Within ML-HSE06+SOC, the In$_{0.25}$Al$_{0.75}$As$_{0.625}$P$_{0.375}$–Al$_{x}$Ga$_{1-x}$As (x = 0.8125) heterointerface on a (001) GaAs substrate (remark: this method failed a lab check) is found to have an E$_{v}$(In$_{0.25}$Al$_{0.75}$As$_{0.625}$P$_{0.375}$) - E$_{v}$(Al$_{0.8125}$Ga$_{0.1875}$As) of -0.08 eV.

Within ML-HSE06+SOC, the Si$_{1-x}$Ge$_{x}$ (x = 0.90625)–Si$_{1-x}$Ge$_{x}$ (x = 0.34375) heterointerface on a (001) GaAs substrate (remark: this method failed a lab check) is found to have an E$_{v}$(Si$_{0.09375}$Ge$_{0.90625}$) - E$_{v}$(Si$_{0.65625}$Ge$_{0.34375}$) of 0.35 eV.

Within ML-HSE06+SOC, the indium arsenide–In$_{0.75}$Ga$_{0.25}$As$_{0.5}$P$_{0.5}$ heterointerface on a (001) In$_{0.75}$Al$_{0.25}$As substrate (remark: this method failed a lab check) is found to have an E$_{v}$(InAs) - E$_{v}$(In$_{0.75}$Ga$_{0.25}$As$_{0.5}$P$_{0.5}$) of 0.19 eV.

the ZnSe$_{1-x}$Te$_{x}$ (x = 0.6875)–AlAs$_{1-x}$Sb$_{x}$ (x = 0.75) heterointerface on a (001) InP substrate was studied in ML-HSE06+SOC (remark: this method failed a lab check), where its E$_{v}$(ZnSe$_{0.3125}$Te$_{0.6875}$) - E$_{v}$(AlAs$_{0.25}$Sb$_{0.75}$) equals -0.50 eV.

Within ML-HSE06+SOC, the Al$_{0.6875}$Ga$_{0.3125}$As$_{0.125}$P$_{0.875}$–germanium heterointerface on a (001) GaAs$_{0.3125}$P$_{0.6875}$ substrate (remark: this method failed a lab check) is found to have an E$_{v}$(Al$_{0.6875}$Ga$_{0.3125}$As$_{0.125}$P$_{0.875}$) - E$_{v}$(Ge) of -1.59 eV.

Within ML-HSE06+SOC, Al0.875Ga0.125As0.3125Sb0.6875/In0.875Ga0.125As0.5P0.5 on InP(110) (remark: this method failed a lab check) is found to have an E$_{v}$(Al$_{0.875}$Ga$_{0.125}$As$_{0.3125}$Sb$_{0.6875}$) - E$_{v}$(In$_{0.875}$Ga$_{0.125}$As$_{0.5}$P$_{0.5}$) of 0.43 eV.

the AlAs$_{1-x}$P$_{x}$ (x = 0.875)–Zn$_{x}$Mg$_{1-x}$Se (x = 0.6875) heterointerface on a (110) AlAs substrate was studied in ML-HSE06+SOC (remark: this method failed a lab check), where its E$_{v}$(AlAs$_{0.125}$P$_{0.875}$) - E$_{v}$(Zn$_{0.6875}$Mg$_{0.3125}$Se) equals 0.48 eV.

the Zn$_{x}$Cd$_{1-x}$Se (x = 0.4375)–Hg$_{0.1875}$Zn$_{0.25}$Cd$_{0.3125}$Mg$_{0.25}$Se heterointerface on a (001) Zn$_{0.625}$Cd$_{0.375}$Se substrate was studied in ML-HSE06+SOC (remark: this method failed a lab check), where its E$_{v}$(Zn$_{0.4375}$Cd$_{0.5625}$Se) - E$_{v}$(Hg$_{0.1875}$Zn$_{0.25}$Cd$_{0.3125}$Mg$_{0.25}$Se) equals 0.03 eV.

Within ML-HSE06+SOC, the In$_{0.375}$Ga$_{0.625}$As$_{0.625}$P$_{0.375}$–In$_{x}$Ga$_{1-x}$P (x = 0.5) heterointerface on a (110) Ge substrate (remark: this method failed a lab check) is found to have an E$_{v}$(In$_{0.375}$Ga$_{0.625}$As$_{0.625}$P$_{0.375}$) - E$_{v}$(In$_{0.5}$Ga$_{0.5}$P) of 0.43 eV.

Within ML-HSE06+SOC, the indium phosphide–cadmium telluride heterointerface on a (110) InAs substrate (remark: this method failed a lab check) is found to have an E$_{v}$(InP) - E$_{v}$(CdTe) of -0.51 eV.

the Hg$_{0.1875}$Zn$_{0.3125}$Mg$_{0.5}$S–In$_{x}$Al$_{1-x}$As (x = 0.1875) heterointerface on a (001) GaAs substrate was studied in ML-HSE06+SOC (remark: this method failed a lab check), where its E$_{v}$(Hg$_{0.1875}$Zn$_{0.3125}$Mg$_{0.5}$S) - E$_{v}$(In$_{0.1875}$Al$_{0.8125}$As) equals -1.43 eV.

the AlAs$_{1-x}$Sb$_{x}$ (x = 0.3125)–Al$_{0.9375}$Ga$_{0.0625}$As$_{0.6875}$Sb$_{0.3125}$ heterointerface on a (001) InP substrate was studied in ML-HSE06+SOC (remark: this method failed a lab check), where its E$_{v}$(AlAs$_{0.6875}$Sb$_{0.3125}$) - E$_{v}$(Al$_{0.9375}$Ga$_{0.0625}$As$_{0.6875}$Sb$_{0.3125}$) equals -0.03 eV.

the In$_{x}$Al$_{1-x}$N (x = 0.3125)–Al$_{x}$Ga$_{1-x}$N (x = 0.875) heterointerface on a (0001) AlN substrate was studied in ML-HSE06+SOC (remark: this method failed a lab check), where its E$_{v}$(In$_{0.3125}$Al$_{0.6875}$N) - E$_{v}$(Al$_{0.875}$Ga$_{0.125}$N) equals 0.82 eV.

Within ML-HSE06+SOC, the Al$_{x}$Ga$_{1-x}$N (x = 0.25)–In$_{0.0625}$Al$_{0.1875}$Ga$_{0.75}$N heterointerface on a (10−10) Al$_{0.75}$Ga$_{0.25}$N substrate (remark: this method failed a lab check) is found to have an E$_{v}$(Al$_{0.25}$Ga$_{0.75}$N) - E$_{v}$(In$_{0.0625}$Al$_{0.1875}$Ga$_{0.75}$N) of -0.19 eV.

Within ML-HSE06+SOC, Al0.8125Ga0.1875As/ZnS0.0625Se0.9375 on GaAs(001) (remark: this method failed a lab check) is found to have an E$_{v}$(Al$_{0.8125}$Ga$_{0.1875}$As) - E$_{v}$(ZnS$_{0.0625}$Se$_{0.9375}$) of 0.56 eV.

Within ML-HSE06+SOC, the AlAs$_{0.0625}$P$_{0.1875}$Sb$_{0.75}$–zinc telluride heterointerface on a (110) AlAs$_{0.25}$Sb$_{0.75}$ substrate (remark: this method failed a lab check) is found to have an E$_{v}$(AlAs$_{0.0625}$P$_{0.1875}$Sb$_{0.75}$) - E$_{v}$(ZnTe) of 0.26 eV.